Predictions of a model fitted to DFT for real and hypothetical materials:

ML-r2SCAN meta-GGA predicts that ZrWSc<sub>4</sub> (No. 10) has a reflectance (550 nm) of 52.6 %.

ML-r2SCAN meta-GGA predicts that MgFeAg<sub>2</sub> (No. 139) has a reflectance (550 nm) of 60.3 %.

ML-r2SCAN meta-GGA predicts that MoTaPd4 (P4/mmm) has a reflectance (550 nm) of 53.8 %.

ML-r2SCAN meta-GGA predicts that Mn<sub>2</sub>Zn<sub>3</sub>Ga<sub>3</sub> (No. 28) has a reflectance (550 nm) of 58.0 %.

ML-r²SCAN+rVV10 gives SnSbAs (Imm2) a reflectance (550 nm) of 71.1 %.

ML-r2SCAN meta-GGA predicts that La<sub>3</sub>Ni<sub>6</sub>Ga<sub>2</sub> (No. 229) has a reflectance (550 nm) of 61.5 %.

ML-r2SCAN meta-GGA predicts that BaYK<sub>2</sub>Ga<sub>2</sub> (No. 164) has a reflectance (550 nm) of 45.7 %.

ML-r²SCAN+rVV10 predicts that Fe<sub>2</sub>Bi<sub>2</sub>Te<sub>3</sub>Se<sub>3</sub> (No. 46) has a reflectance (550 nm) of 48.6 %.

ML-r2SCAN meta-GGA predicts that DyGa3 (R-3m) has a reflectance (550 nm) of 68.5 %.

ML-r2SCAN meta-GGA predicts that Zr<sub>4</sub>NiTe<sub>2</sub> (No. 140) has a reflectance (550 nm) of 44.1 %.

ML-r2SCAN meta-GGA gives Rh2Zn3Ge (Fd-3m) a reflectance (550 nm) of 51.6 %.

ML-r2SCAN meta-GGA gives Pd<sub>3</sub>Cu<sub>7</sub> (No. 12) a reflectance (550 nm) of 61.4 %.

ML-r2SCAN meta-GGA gives Sr<sub>2</sub>MgRh<sub>3</sub>Pb<sub>4</sub> (No. 115) a reflectance (550 nm) of 49.7 %.

ML-r2SCAN meta-GGA gives Er<sub>2</sub>Au (No. 62) a reflectance (550 nm) of 52.1 %.

ML-r2SCAN meta-GGA predicts that Ca<sub>2</sub>Ni<sub>4</sub>SiGe<sub>3</sub> (No. 99) has a reflectance (550 nm) of 45.4 %.

ML-r2SCAN meta-GGA predicts that Pr<sub>2</sub>Y<sub>3</sub>Cr<sub>3</sub>Ni<sub>7</sub>P<sub>10</sub> (No. 187) has a reflectance (550 nm) of 44.8 %.